Machine-learning estimates for real and hypothetical materials

formula, space group, system, theory, remark, result
hexagonal Y, P6/mmm, "Va_Y migration, path: the easiest", ML-r2SCAN on a learned potential's paths, -, migration energy 0.56 eV
kappa-Al2O3, -, magnesium on the aluminum site (MgAl), ML-r2SCAN with HSE06 band edges, further charges may be stable, trap level Et − Ev (0/−1) 1.81 eV
rhombohedral CdGa4As4S, R3m, -, ML-r2SCAN+rVV10, -, "Tr(κL)/3 of the isotopically pure material at room temperature (BTE, r2SCAN functional) 16.7 W/m·K"
a-Ta0.76Zn0.15Si0.09O2.23, -, -, ML-r2SCAN, a learned potential made the glass, low-frequency dielectric constant 16.5
"a-SiO2/a-HfO2 interface with Be–Nb oxide interlayer (cation ratio 50:50, total cation dose 3.6×10¹⁴ cm⁻²)", -, -, ML-r2SCAN, a learned potential made the glass; this method failed a lab check; the HfO2 is largely crystalline, threshold-voltage change (ΔVTH) -0.029 V
orthorhombic CaNiPt intermetallic, Imma, -, ML-r2SCAN, -, bulk modulus B 127 GPa
amorphous Nb74Si26 alloy (ρ = 2.154 g/cm³), -, -, ML-r2SCAN+rVV10, a learned potential made the glass, Young modulus 163 GPa
cubic yttrium palladium oxide Y2Pd2O7, Fd-3m, -, ML-r2SCAN, -, high-frequency dielectric constant 7.79
rhombohedral BP3N6, R3c, -, ML-r2SCAN, -, "Tr(κL)/3 of the isotopically pure material at room temperature (BTE, r2SCAN functional) 50 W/m·K"
triclinic hafnium selenide Hf7Se12, P-1, -, ML-r2SCAN, -, predicted bandgap 0.00 eV
I-4m2 KGa3(112) on R-3m YOF(0001), -, -, ML-r2SCAN+rVV10, this method failed a lab check, work of separation W_sep 0.35 J m⁻²
NbRu(110) on a tetragonal BaTiO3(110) substrate, -, -, ML-r2SCAN+rVV10, this method failed a lab check, work of separation W_sep 2.26 J m⁻²
tetragonal In3PPo4, P4/mmm, -, ML-r2SCAN, -, electrical resistivity at 300 K 51 micro-ohm cm
a-Si0.69Ca0.31OxNy (N/(N+O) = 0.28), -, -, ML-r2SCAN+rVV10, a learned potential made the glass, ρ 2.77 g/cm^3
monoclinic aluminum titanium oxide Al2TiO5, C2/c, -, ML-r2SCAN, -, bulk modulus B 229 GPa
a-W0.92Sr0.08O2.84, -, -, ML-r2SCAN, a learned potential made the glass, low-frequency dielectric constant 11.5
orthorhombic Li2Mn2Si2O7, Ama2, "neutral vacant oxygen site (VO), O-rich regime", ML-r2SCAN+U, -, E_f 5.73 eV
HgCdTe2(112) [zincblende (110)] covered by Cu(110), -, -, ML-r2SCAN+rVV10 with HSE06 band edges, this method failed a lab check, electron injection barrier -0.29 eV
Ti2AlBi, P63/mmc, -, ML-r2SCAN, -, average linear thermal expansivity at room temperature 10.7 ppm/°C
a-Si0.42Al0.4Ti0.18O1.8, -, -, ML-r2SCAN, a learned potential made the glass, form. energy -3.02 eV per atom
orthorhombic CaHgZn intermetallic, Pnma, (100) surface plane, ML-r2SCAN+rVV10, -, WF 2.66 eV
cubic MgSeO3·3H2O, P2_13, -, ML-r2SCAN, -, enthalpy of formation -1.29 eV per atom
ZnSe(110) covered by Ti2Ga3, -, -, ML-r2SCAN, -, interface energy per unit area 0.70 J m⁻²
tetragonal tungsten beryllium boride W3Be4B4, I4/mmm, -, ML-r2SCAN, -, modulus of rigidity 189 GPa
tetragonal gold gallium iodide AuGaI4, I-4, -, ML-r2SCAN+rVV10, -, hole mass 1.30 m_0
LuYAl2O6, Pmn21, interstitial Ni, "an ML model of the study of a defect (r2SCAN, against HSE06's band edges)", further charges may be stable, mid-gap defect formation energy in the most favourable chemical-potential limit 5.47 eV
R-3m Ba3Nb2O8(0001) on F-43m GaSb(100), -, -, ML-r2SCAN+rVV10 with HSE06 band edges, -, barrier height for holes going from the film to the substrate -4.03 eV
monoclinic lithium gallium titanium oxide LiGaTi2O6, Cm, -, ML-r2SCAN, without LO-TO splitting, maximum zone-center phonon frequency (no LO-TO splitting) 790 cm-1
tetragonal K2MnZn7Sn3As10, I-42d, -, ML-r2SCAN, -, static dielectric constant 18.3
triclinic PaTi2Tl2BiO9, P1, -, ML-HSE06, without LO-TO splitting, maximum zone-center phonon frequency (no LO-TO splitting) 824 cm-1
a-As53Ga8S35Sc4, -, -, ML-r2SCAN+D3, a learned potential made the glass, predicted gap without tail states 1.54 eV
NaGaAgBS4, Cm, temperature: 300, ML-r2SCAN, -, "Tr(κL)/3 of the isotopically pure material at room temperature (BTE, r2SCAN functional) 0.85 W/m·K"